Pb3Fe3Ge2SbO14 (space group P321) was studied in ML-r²SCAN, where its electron effective mass m* equals 5.4 mₑ.
CuSnF6 (space group R-3) (at 300 K) was studied in ML-r²SCAN, where its lattice thermal conductivity κ_l in the absence of isotopic disorder equals 4.5 W m⁻¹ K⁻¹.
the amorphous Al0.6Si0.4O0.38N0.88/InGaP2 insulator-semiconductor interface was studied in ML-r2SCAN with hybrid band edges (remark: a learned potential made the glass; this method failed a lab check), where its ΔE_c (insulator relative to the semiconductor) equals 1.92 eV.
Within ML-r2SCAN+rVV10, InCuAsRuO8 (space group P1) is found to have a shear elastic modulus of 67 GPa.
amorphous Zr76Y15Al9 oxide was studied in ML-r²SCAN (remark: a learned potential made the glass), where its static relative permittivity ε_r equals 21.9.
Within ML-r²SCAN, lanthanum copper magnesium sulfide (LaCuMg2S4) (space group Cmcm) is found to have a bulk modulus of 75 GPa.
Within ML-r²SCAN, Nb3Y2TaN6 (space group C2/m) is found to have a bulk modulus of 269 GPa.
The (31-1) surface of Ti2IrZn (space group C2/m) was studied in ML-GGA-PBEsol, where its γ_surf equals 1.95 J/m².
the SrF2(111)/CaWO4(112) heterojunction was studied in ML-r2SCAN+rVV10 with HSE06 band edges, where its ΔE_v (film relative to the substrate) equals -1.63 eV.
Within ML-r²SCAN, a-La-Sr-O (cation ratio La:Sr = 61:39) (remark: a learned potential made the glass) is found to have a static relative permittivity ε_r of 20.4.
Mo(PO4)2 (space group P-3m1) was studied in ML-r2SCAN+rVV10, where its estimated energy band gap equals 1.18 eV.
Within ML-r2SCAN+rVV10, HfGeO4(001) covered by Ba2ZnSb2(010) (remark: this method failed a lab check) is found to have a work of interfacial separation of 0.75 J/m².
cesium potassium cadmium bromide (CsK2CdBr5) (space group I4/mcm) was studied in ML-r2SCAN+rVV10, where its formation energy from the elements equals -1.69 eV atom⁻¹.
Within ML-HSE, Mg2BiH3C9O8 (space group Imm2) is found to have an estimated energy band gap of 4.15 eV.
Mn5Fe9Sb8Pd2Pt12 (space group P4/mmm) was studied in ML-r²SCAN, where its free-carrier plasma frequency equals 3.46 eV.
Within ML-r²SCAN, O-doped Pt at 600 K is found to have a grain-boundary segregation free energy ΔG_seg of -0.52 eV.